Machine-learning estimates, not calculations

- α-Al2O3 in R-3c, O interstitial in the first coordination shell of interstitial Cu: ML-estimated HSE06 fixed-charge binding energy for Cu_i(+1) + O_i(0) → Cu_i–O_i(+1) 0.6 eV
- monoclinic HfO2, substitutional Sc on the Hf sublattice next to a N atom at an interstitial site: ML-estimated HSE06 binding energy (positive if they attract) (between neutral defects) 2.57 eV
- wurtzite GaN in P63mc, first-neighbour pair formed by C on the N sublattice and interstitial N: estimated HSE06 binding energy (positive if they attract) (C_N(+1) + N_i(+2) → C_N–N_i(+3)) 3.26 eV
- α-quartz SiO2 in P3221, complex of the Sc-on-Si substitution and a single Cu interstitial at nearest-neighbour separation: ML-predicted HSE06 energy released by the reaction Sc_Si(-1) + Cu_i(+1) → Sc_Si–Cu_i(0) 1.56 eV
- m-ZrO2, Ti_Zr-Zn_Zr complex: ML-predicted HSE06 energy gain upon Ti_Zr(+2) + Zn_Zr(+1) → Ti_Zr–Zn_Zr(+3) 0.12 eV
- Hf0.5Zr0.5O2 in hafnia's polar orthorhombic form, with Hf and Zr in alternate (001) planes, Lu_Zr-S_O complex: ML-estimated HSE06 binding energy with pair and constituents neutral 1.28 eV